compound & space group & system & method & remark & result \\
\hline
Y4Hf3O12 & P-1 & Er on Hf's site, in the growth that favours it most & ML-r2SCAN with HSE06 band edges & further charges may be stable & E$_{form}$ (E$_{F}$ at midgap) -0.48 eV \\
Ba2P2S6 & P21/c & N on S's site, in the growth that favours it most & ML-r2SCAN+rVV10 with HSE06 band edges & further charges may be stable & E$_{form}$ (E$_{F}$ at midgap) 1.65 eV \\
BeCN$_{2}$ & I$\bar{4}$2d & interstitial B atom (B$_{i}$) & an ML model of the study of a defect (r2SCAN, against HSE06's band edges) & further charges may be stable & defect formation energy at mid-gap under the most favorable growth conditions 5.83 eV \\
BiLaO3 & R3c & interstitial O & an ML model of the study of a defect (r2SCAN, against HSE06's band edges) & further charges may be stable & defect formation energy at mid-gap under the most favorable growth conditions 0.16 eV \\
La1 Li1 Se2 & R$\bar{3}$m & S substitutional on Se, under the most favorable growth conditions for the defect & ML-r2SCAN+rVV10 with HSE06 band edges & further charges may be stable & E$_{form}$ (E$_{F}$ at midgap) 0.32 eV \\
ordered Ti$_{0.125}$Hf$_{0.875}$O$_{2}$ & Immm & Ti on the Hf site (Ti$_{Hf}$), in the growth environment that most promotes this defect & ML-r2SCAN with HSE06 band edges & further charges may be stable & E$_{form}$ (E$_{F}$ at midgap) 0.42 eV \\
Cu$_{2}$GaAlO$_{4}$ & P$\bar{3}$m1 & Si substituting for Al (Si$_{Al}$), in the growth environment that most promotes this defect & ML-r2SCAN with HSE06 band edges & further charges may be stable & E$_{form}$ (E$_{F}$ at midgap) 1.83 eV \\
stannite-type CZTS & - & Zn on the Sn site (Zn$_{Sn}$), in the growth environment that most promotes this defect & ML-r2SCAN with HSE06 band edges & further charges may be stable & E$_{form}$ (E$_{F}$ at midgap) 1.34 eV \\